None of the values below was calculated or measured; each is a machine-learned estimate of what the named method would yield. Some random noise has been added.

For an interface between Hf3Ge2 and Si(001) containing one Se atom in place of a host Si atom (remark: an idealized interface), the energy of segregation (dopant at the optimal interface site minus dopant in the semiconductor) expected from ML-r2SCAN is -2.53 eV.
We report the ML-r2SCAN best-site segregation energy (interface minus semiconductor interior) for an interface between HfGe2 and Si(001) containing a single In atom replacing Si (remark: an idealized interface) as -1.7 eV.
Here the best-site segregation energy (interface minus semiconductor interior) for a substitutional Al atom at the interface that Si(001) forms with YGe (CrB type) (remark: an idealized interface) is given by ML-r2SCAN as -1.5 eV.
What does ML-r2SCAN give for the segregation energy (minimum dopant energy over interface sites minus its energy within the semiconductor) of P on a host lattice site located at the Si(001)/Os (hcp) boundary (remark: an idealized interface)? -0.5 eV.
Our ML-r2SCAN estimate of the segregation energy (energy change on moving the dopant from inside the semiconductor to its most stable interface site) for an extra B atom between lattice sites where NiGe (MnP type) meets Si(111) (remark: an idealized interface) is -3.5 eV.
With exchange and correlation described by ML-r2SCAN, the segregation energy (minimum dopant energy over interface sites minus its energy within the semiconductor) for the Sn_Si substitutional defect at the junction of amorphous Sc0.9Al0.1O1.5 and Si(001) (remark: an idealized interface; a learned potential made the glass) is 0.22 eV.
The ML-r2SCAN prediction for the interfacial dopant segregation energy of the Mo3Ge/Si(001) heterointerface hosting a single Co interstitial (remark: an idealized interface) is -2.14 eV.
With the ML-r2SCAN functional, the segregation energy (final minus initial energy as the dopant leaves the semiconductor interior for the best interface site) for the N_Si substitutional defect at the interface of Yb (fcc) on Si(110) (remark: an idealized interface) works out to -3.2 eV.
For reference, the ML-r2SCAN segregation energy (best interface site versus semiconductor bulk, negative values favour pile-up) for Ti3Rh5 on Si(111) with a single Al interstitial at the interface (remark: an idealized interface) is -2.9 eV.
Note that the ML-r2SCAN solute segregation energy (energy with the dopant at its preferred interface site less that with it in the semiconductor) for Ir on Si(110) with N substituting for Si at the interface (remark: an idealized interface) is about -3.8 eV.
Property: segregation energy (negative when the best interface site is more stable than a site inside the semiconductor); system: an interface between YIr and Si(001) containing one C atom in place of a host Si atom (remark: an idealized interface); ML-r2SCAN value: -0.41 eV.
